Estimated by a model fitted to DFT

When the AuZn (100) [Pm3̄m]/VB (010) [Cmcm] interface is calculated with ML-r²SCAN+rVV10, the separation work is 3.46 J/m².

We ran ML-r²SCAN+rVV10 on Cu(001) on LaScO3(100) (orthorhombic perovskite structure) (remark: this method failed a lab check: a work of adhesion's change between two substrates) and found that its ideal work of separation (W_sep) is 1.23 J/m².

We ran ML-r²SCAN+rVV10 on Sn (100) on a Sc-ended ScB₂ (112̄1) (aluminium diboride type) substrate (remark: this method has passed no lab check, and failed one on pairs that react) and found that its ideal work of separation (W_sep) is 1.71 J/m².

We ran ML-r²SCAN+rVV10 on P63/mmc Ti2InN(0001) on Pm-3m RbHgF3(110) (remark: this method failed a lab check: work of separation) and found that its separation work is 4.35 J/m².

When the Pd₃Te₂ (010) [Cmcm]/TiSb₂ (112) [I4/mcm] interface is calculated with ML-r²SCAN+rVV10, the separation work is 1.68 J/m².

We ran ML-r²SCAN+rVV10 on the TaGe₂ (0001) [P6₂22]/Sb (0001) [R3̄m] interface and found that its separation work is 1.17 J/m².

We ran ML-r²SCAN+rVV10 on the Cu₃Au (110) [Pm3̄m]/Nb₃Te₄ (101̄0) [P6₃/m] interface and found that its separation work is 1.76 J/m².

We ran ML-r²SCAN+rVV10 on P4/mbm Hf3Ge2(111) on Fm-3m Rh(110) and found that its separation work is 5.44 J/m².

When the Be (0001) [P6₃/mmc]/PrMg (100) [Pm3̄m] interface is calculated with ML-r²SCAN+rVV10, the separation work is 2.34 J/m².

We ran ML-r²SCAN+rVV10 on the TiRu (100) [Pm3̄m]/CsHgF₃ (100) [Pm3̄m] interface (remark: this method failed a lab check: work of separation) and found that its separation work is 4.9 J/m².

When P2/c InNbO4(010) on F-43m BeS(110) is calculated with ML-r²SCAN+rVV10, the separation work is 0.91 J/m².

We ran ML-r²SCAN+rVV10 on the GeO₂ (100) [P4₂/mnm]/Cu₂CdGeTe₄ (110) [I4̄2m] interface and found that its separation work is 0.48 J/m².

When the ScPt (110) [Pm3̄m]/SrZrO₃ (110) [Pm3̄m] interface is calculated with ML-r²SCAN+rVV10 (remark: this method failed a lab check: work of separation), the separation work is 1.96 J/m².

When the NaH (100) [Fm3̄m]/La₄Ti₃O₁₂ (101̄4) [R3̄] interface is calculated with ML-r²SCAN+rVV10, the separation work is 0.66 J/m².

We ran ML-r²SCAN+rVV10 on the MoN (112̄0) [P6₃mc]/ZrSi (001) [Cmcm] interface and found that its separation work is 3.84 J/m².

We ran ML-r²SCAN+rVV10 on P63mc AlN(10-10) on Pbcn CaNb2O6(100) and found that its separation work is 1.1 J/m².

When P-3m1 AgScSe2(0001) on F-43m GaAs(111)A is calculated with ML-r²SCAN+rVV10, the separation work is 1.11 J/m².

We ran ML-r²SCAN+rVV10 on the WC (112̄0) [P6̄m2]/NbP (001) [I4₁md] interface and found that its separation work is 4.57 J/m².

When the TaAs₂ (201̄) [C2/m]/Ni₂Si (101) [Pnma] interface is calculated with ML-r²SCAN+rVV10, the separation work is 2.55 J/m².

When the Ti (0001) [P6₃/mmc]/LaNi₂ (111) [Fd3̄m] interface is calculated with ML-r²SCAN+rVV10, the separation work is 2.91 J/m².

When the FePt (100) [P4/mmm]/Cu₃NbS₄ (110) [P4̄3m] interface is calculated with ML-r²SCAN+rVV10 (remark: this method failed a lab check: work of separation), the separation work is 2.18 J/m².

We ran ML-r²SCAN+rVV10 on the ZnO (101̄0) [P6₃mc]/Mg₂Si (111) [Fm3̄m] interface and found that its separation work is 1.66 J/m².

We ran ML-r²SCAN+rVV10 on the Co₂FeGa (100) [Fm3̄m]/Ag (100) [Fm3̄m] interface and found that its separation work is 3.38 J/m².

When P63/mmc Co(10-10) on P63/mmc Tc(10-11) is calculated with ML-r²SCAN+rVV10, the separation work is 4.98 J/m².